Estimated by a model fitted to DFT

Within surrogate r2SCAN+rVV10, pentatungsten trisilicide (100) grown on Ta4N5(001) is found to have a work of separation (WoS) of 2.4 J/m2.
potassium sulfate (001) grown on strontium orthovanadate (01-12) was studied in surrogate r2SCAN+rVV10, where its work of separation (WoS) equals 0.6 J/m2.
Within surrogate r2SCAN+rVV10, SrNbO3(010) grown on calcium oxide (100) (remark: this method failed a lab check: work of separation) is found to have a work of separation (WoS) of 1.2 J/m2.
Within surrogate r2SCAN+rVV10, 4H silicon carbide (10-10) grown on iron diarsenide (010) is found to have a work of separation (WoS) of 2.4 J/m2.
Within surrogate r2SCAN+rVV10, cubic zinc sulfide (100) grown on strontium titanate (110) is found to have a work of separation (WoS) of 0.7 J/m2.
YCu5(0001) grown on indium monotelluride (111) was studied in surrogate r2SCAN+rVV10, where its work of separation (WoS) equals 1.8 J/m2.
cubic gallium nitride (100) grown on potassium bromide (100) was studied in surrogate r2SCAN+rVV10, where its work of separation (WoS) equals 1 J/m2.
copper(100) grown on niobium diselenide (0001) was studied in surrogate r2SCAN+rVV10, where its work of separation (WoS) equals 1.6 J/m2.